Estimated by a model fitted to DFT

rhombohedral KDyS2(0001) on tetragonal scandium vanadate (100) | ML-predicted r²SCAN+rVV10 | separation work: 0.33 J m-2
Fm-3m Ag(100) on Fd-3m ZrW2(100) | ML-predicted r²SCAN+rVV10 | separation work: 3.02 J m-2
cubic YPt3(110) on cubic zinc ferrite (110) | ML-predicted r²SCAN+rVV10 (remark: this method failed a lab check: work of separation) | separation work: 2.26 J m-2
hexagonal CoSn(10-10) on indium monoselenide (0001) [P6_3/mmc] | ML-predicted r²SCAN+rVV10 (remark: this method failed a lab check: work of separation) | separation work: 0.82 J m-2
Fm-3m RbI(110) on C2/c SrAl4O7(001) | ML-predicted r²SCAN+rVV10 | separation work: 0.69 J m-2
P63/mmc Tm(10-10) on Fd-3m MgAl2O4(100) | ML-predicted r²SCAN+rVV10 (remark: this method failed a lab check: work of separation) | separation work: 3.11 J m-2
trigonal Sb2Te(0001) on orthorhombic Y4C5(010) | ML-predicted r²SCAN+rVV10 | separation work: 1.93 J m-2
cubic LaPt2(100) on silica(110) [I-42d] | ML-predicted r²SCAN+rVV10 (remark: this method failed a lab check: work of separation) | separation work: 2.7 J m-2
Pd(111) on HfSi2(111) (C49 structure) | ML-predicted r²SCAN+rVV10 (remark: this method has passed no lab check, and failed one on pairs that react) | ideal work of separation (W_sep): 4.27 J m-2
hexagonal LiPd(10-11) on orthorhombic beryllium silicon nitride (010) | ML-predicted r²SCAN+rVV10 (remark: this method failed a lab check: work of separation) | separation work: 1.98 J m-2
P6/mmm YSi2(10-10) on Pm-3m RbCaF3(100) | ML-predicted r²SCAN+rVV10 (remark: this method failed a lab check: work of separation) | separation work: 0.42 J m-2
tetragonal copper dialuminide (110) on triclinic Fe3Al2Si3(001) | ML-predicted r²SCAN+rVV10 (remark: this method failed a lab check: work of separation) | separation work: 3.35 J m-2